Estimates, from a fitted model

For each compound: ML-estimated modulus of compression [GPa]; ML-estimated Debye temperature Θ_D [kelvin]
PdY 92 244
SmCsCO4 65 300
Pr7Ge0.6Si2.4 52 220
CrGeAu 103 227
Y2Ge4N6C 113 470
tetragonal AlMnO2 (No. 122) 166 624
AsSiO3 26.0 348
Mo3Pt2N 376 409
ordered Sn0.5Ge0.5ZnAs2 67 301
PtMo3Ni2 265 421
HAl2B2 101 778
CuTe4Au 43.4 191
Mg0.5Ir0.5 156 323
Ni2SnC 158 345
PtCo3 209 363
dicobalt trioxide 236 619
Ba6H6C5O17 41.3 288
Ta0.2W0.8B 345 548
Sb0.07Sn0.93Te 36.8 193
Nb2Se7 42.7 220
Ia-3d Ga2Mg3Si3O12 164 696
Al2Co6Se3F12O9 76 419
FeTlF6 21.8 255
Ca1.96Sr0.04F3I 37.5 277
V2GaN 192 511
Cr6SrGe6 98 426
La2Si3Ag2O10 99 372
Sc0.83Zr0.17F3.5 70 464
Li24Si136 86 578
Ca2CoHO3 87 445
rhodium(III) oxide hydroxide 177 514
Ti3GaCN 198 655